* amorphous Pr0.7Zr0.3O1.65 on a GaN substrate: ML-r²SCAN with hybrid band edges (remark: a learned potential made the glass; this method failed a lab check; 4f levels left out) conduction band offset ΔEc (positive if lower in GaN) 1.60 eV
* amorphous La0.7B0.3O1.29N0.14 on a 4H-SiC substrate: ML-r²SCAN with hybrid band edges (remark: a learned potential made the glass; this method failed a lab check) conduction band offset ΔEc (positive if lower in 4H-SiC) 0.62 eV
* amorphous La0.7Al0.3O1.5 on a 3C-SiC substrate: ML-r²SCAN with hybrid band edges (remark: a learned potential made the glass; this method failed a lab check) conduction band offset ΔEc (positive if lower in 3C-SiC) 3.05 eV
* amorphous Hf0.7Sr0.3O1.24N0.31 on a GaN substrate: ML-r²SCAN with hybrid band edges (remark: a learned potential made the glass; this method failed a lab check) conduction band offset ΔEc (positive if lower in GaN) 1.66 eV
* amorphous ZrO2 on a ML WS2 substrate: ML-r²SCAN with hybrid band edges (remark: a learned potential made the glass; this method failed a lab check) conduction band offset ΔEc (positive if lower in WS2) 1.41 eV
* amorphous Si2Nd2O7 on a GaN substrate: ML-r²SCAN with hybrid band edges (remark: a learned potential made the glass; this method failed a lab check; 4f levels left out) conduction band offset ΔEc (positive if lower in GaN) 2.69 eV
* amorphous Lu0.9La0.1O0.91N0.39 on a GaN substrate: ML-r²SCAN with hybrid band edges (remark: a learned potential made the glass; this method failed a lab check) conduction band offset ΔEc (positive if lower in GaN) 0.84 eV
* amorphous Hf0.6Si0.4O2 on GaSb: ML-r²SCAN with hybrid band edges (remark: a learned potential made the glass; this method failed a lab check) conduction band offset ΔEc (positive if lower in GaSb) 2.86 eV
* amorphous GeBeO3 on a GaN substrate: ML-r²SCAN with hybrid band edges (remark: a learned potential made the glass; this method failed a lab check) conduction band offset ΔEc (positive if lower in GaN) 1.68 eV
* amorphous Ta0.9In0.1O2.4 on 4H-SiC: ML-r²SCAN with hybrid band edges (remark: a learned potential made the glass; this method failed a lab check) conduction band offset ΔEc (positive if lower in 4H-SiC) 0.28 eV
* amorphous B0.5Er0.5O0.91N0.39 on a ML MoS2 substrate: ML-r²SCAN with hybrid band edges (remark: a learned potential made the glass; this method failed a lab check; 4f levels left out) conduction band offset ΔEc (positive if lower in MoS2) 2.91 eV
* amorphous ZrxSi1−xO2 (x = 0.7) on an InGaP2 substrate: ML-r²SCAN with hybrid band edges (remark: a learned potential made the glass; this method failed a lab check) conduction band offset ΔEc (positive if lower in InGaP2) 1.97 eV